Approximate values from a learned model for possibly hypothetical materials (not calculations).

[ML-r2SCAN] trigonal Mn₃Ga₃Ni₄Pt₂ (space group P3c1): reflectance at the dip = 42.8 %
[ML-r2SCAN] tetragonal Al₁₂ZnInAu₂ (space group P4̄m2): reflectance at the dip = 71.7 %
[ML-r2SCAN] ScAl3Ga (space group Cm): reflectance at the dip = 63.3 %
[ML-r2SCAN] tetragonal Sc₅Ni₄Cu (space group P4/mmm): reflectance at the dip = 31.3 %